Estimated by a model fitted to DFT

| formula | symmetry | case | functional | result |
|---|---|---|---|---|
| diamond cubic Si | Fd-3m | Te on Si's site next to interstitial Cu | estimated HSE06 | binding energy for Te_{Si}^{×} + Cu_{i}^{×} → (Te_{Si}-Cu_{i})^{×} (energy released on pairing) 0.61 eV |
| 4H-SiC | - | In_{Si}–W_{C} | ML-predicted HSE06 | binding energy for In_{Si}′ + W_{C}^{•} → (In_{Si}-W_{C})^{×} (energy released on pairing) 0.94 eV |